Learned estimates of DFT results for materials that may not exist

| Crystal | Space group | System | Method | Surface energy [J/m²] |
|---|---|---|---|---|
| (01-15)-oriented rhombohedral V$_4$Os surface | R-3m | - | ML-DFT (r2SCAN) | 3.33 |
| (102)-oriented tetragonal Mg$_3$InTe$_4$ surface | I-42m | - | ML-r²SCAN+rVV10 | 0.38 |
| Fr2SnO3 | Cmcm | (130) surface | ML-DFT (r2SCAN) | 0.38 |
| Al(OH)2F | P21/c | (10-1) surface | ML-DFT (r2SCAN) | 0.69 |